Approximate values from a learned model for real and hypothetical materials:

According to ML-HSE06, ZrCr12O20 (I23) has an estimated bandgap energy of 2.17 eV. According to ML-HSE06, Lu2Ir3Al (P63/mmc) has an estimated bandgap energy of 0.00 eV. At the ML-HSE06 level, MgMo6O12 (R-3) shows an estimated bandgap energy of 2.16 eV. At the ML-HSE06 level, pyrite-type CuS2 shows an estimated bandgap energy of 0.00 eV.